Estimates from a network trained on simulations for known or invented materials (not calculations)

[ML-r2SCAN, quasi-harmonic to first order] Hf5BeBa24O36 (P-1): average linear CTE at 300 K (r2SCAN) = 11 10⁻⁶/K
[ML-r2SCAN, quasi-harmonic to first order] Ni2Mg9Ca2Sr3Ge12 (Cm): average linear CTE at 300 K (r2SCAN) = 16 10⁻⁶/K